Estimates, from a fitted model

Sc₁₂Mn₆Ge is described by an ML-estimated longitudinal sound velocity of 5.2 km/s.